Surrogate-model predictions for materials that may not exist:

According to ML-DFT-HSE06, strontium-site holmium in rhombohedral strontium indium rhodium oxide (Sr<sub>3</sub>InRhO<sub>6</sub>) (R-3c) (remark: further charges may be stable; 4f levels left out) has a transition level above valence band (+1/0) of 2.8 eV. According to ML-r²SCAN+rVV10 with HSE06 band edges, bismuth-site gadolinium in antiperovskite Sr<sub>3</sub>BiN (remark: further charges may be stable; 4f levels left out) has a transition level above valence band (+1/0) of 0.4 eV. At the ML-DD-RSH-CAM level, a selenium-site vacancy in tetragonal barium calcium selenide (BaCaSe<sub>2</sub>) (P4/nmm) (remark: further charges may be stable) shows a transition level above valence band (+1/0) of 3.0 eV. At the ML-r²SCAN with HSE06 band edges level, Tm on Zn's site in LaZn3N3 (P63/mmc) (remark: further charges may be stable; 4f levels left out) shows a transition level above valence band (+1/0) of 1.7 eV. At the ML-r²SCAN+rVV10 with HSE06 band edges level, Cu vacancy in CuAlSiTe4 (Pc) (remark: further charges may be stable) shows a transition level above valence band (+1/0) of 0.0 eV. At the ML-DFT-HSE06 level, rubidium-site lanthanum in orthorhombic CsRbLiPO<sub>4</sub> (Pnma) (remark: further charges may be stable) shows a transition level above valence band (+1/0) of 5.7 eV. At the ML-DFT-HSE06 level, Al on In's site in In2CaS4 (Pnma) (remark: further charges may be stable) shows a transition level above valence band (+1/0) of 0.2 eV. According to ML-r²SCAN with HSE06 band edges, titanium-site palladium in tetragonal strontium titanium oxide (Sr<sub>3</sub>Ti<sub>2</sub>O<sub>7</sub>) (I4/mmm) (remark: further charges may be stable) has a transition level above valence band (+1/0) of 1.0 eV. According to ML-DD-RSH-CAM, interstitial Y in Y3TlO6 (R-3) (remark: further charges may be stable) has a transition level above valence band (+1/0) of 4.1 eV. According to ML-r²SCAN+rVV10 with HSE06 band edges, an interstitial hydrogen atom in orthorhombic rubidium gold selenide (RbAuSe) (Cmcm) (remark: further charges may be stable) has a transition level above valence band (+1/0) of 1.1 eV. At the ML-r²SCAN with HSE06 band edges level, yttrium-site erbium in monoclinic Y<sub>2</sub>Si<sub>2</sub>O<sub>7</sub> (C2/m) (remark: further charges may be stable; 4f levels left out) shows a transition level above valence band (+1/0) of 0.8 eV. At the ML-r²SCAN with HSE06 band edges level, silicon-site arsenic in orthorhombic barium silicide (Ba<sub>2</sub>Si) (Pnma) (remark: further charges may be stable) shows a transition level above valence band (+1/0) of 0.3 eV. According to ML-DD-RSH-CAM, a sodium-site vacancy in tetragonal NaIn<sub>2</sub>PSe<sub>2</sub> (I-4m2) (remark: further charges may be stable) has a transition level above valence band (+1/0) of 0.3 eV. At the ML-r²SCAN with HSE06 band edges level, interstitial Ba in BaBeS2 (Pna21) (remark: further charges may be stable) shows a transition level above valence band (+1/0) of 3.2 eV. According to ML-DFT-r2SCAN, O vacancy in Na2CuP2O7 (C2/c) (remark: further charges may be stable) has a transition level above valence band (+1/0) of 1.7 eV. At the ML-r²SCAN with HSE06 band edges level, aluminum-site samarium in cubic spinel ZnAl<sub>2</sub>S<sub>4</sub> (remark: further charges may be stable; 4f levels left out) shows a transition level above valence band (+1/0) of 0.3 eV. According to ML-DFT-HSE06, an interstitial lithium atom in monoclinic BaZn<sub>5</sub>Cd<sub>3</sub>Te<sub>5</sub>Se<sub>4</sub> (P2<sub>1</sub>) (remark: further charges may be stable) has a transition level above valence band (+1/0) of 2.0 eV. At the ML-DFT-HSE06 level, gallium-site silicon in monoclinic gallium aluminum phosphide (GaAl<sub>3</sub>P<sub>4</sub>) (Cm) (remark: further charges may be stable) shows a transition level above valence band (+1/0) of 2.3 eV. At the ML-r²SCAN with HSE06 band edges level, Ca vacancy in CaZnOS (Pnma) (remark: further charges may be stable) shows a transition level above valence band (+1/0) of 0.5 eV. At the ML-DD-RSH-CAM level, an interstitial hydrogen atom in rhombohedral copper scandium oxide (CuScO<sub>2</sub>) (R-3m) (remark: further charges may be stable) shows a transition level above valence band (+1/0) of 1.8 eV. At the ML-r²SCAN with HSE06 band edges level, antimony-site tungsten in cubic yttrium copper antimonide (Y<sub>3</sub>Cu<sub>3</sub>Sb<sub>4</sub>) (I-43d) (remark: further charges may be stable) shows a transition level above valence band (+1/0) of 0.3 eV. At the ML-r²SCAN with HSE06 band edges level, a phosphorus-site vacancy in monoclinic Ba<sub>3</sub>Si<sub>2</sub>P<sub>4</sub> (C2/c) (remark: further charges may be stable) shows a transition level above valence band (+1/0) of 1.3 eV. At the ML-DFT-HSE06 level, a zinc-site vacancy in orthorhombic zinc beryllium oxide (Zn<sub>2</sub>BeO<sub>3</sub>) (Cmc2<sub>1</sub>) (remark: further charges may be stable) shows a transition level above valence band (+1/0) of 0.4 eV. At the ML-r²SCAN+rVV10 with HSE06 band edges level, F vacancy in Li4VF7 (F-43m) (remark: further charges may be stable) shows a transition level above valence band (+1/0) of 2.5 eV.